Surrogate-model predictions (not calculations):

With ML-r2SCAN+U shifted to the HSE06 gap, we obtain for PtVO4 (space group Cm) a photon energy hν at the 10 per micron onset of direct absorption of 2.31 eV.